Crystal; Space group; Case; Method; Remark; Result
OsCaRaO6; P312, #149; -; ML-r²SCAN; -; CBM effective mass 1.28 mₑ
amorphous Ge6Se48Te46; -; -; ML-r2SCAN with HSE06's shift; "a learned potential made the glass; this method failed a lab check"; predicted band gap energy by the Tauc method 0.78 eV
NbTi2As; P4_2/mmc, #131; (201) surface plane; ML-r²SCAN; -; surface energy 1.81 J/m^2
Be2ZnTe3; P6_3mc, #186; (11-22) surface plane; ML-r2SCAN+rVV10; -; valence band maximum below the vacuum level 5.47 eV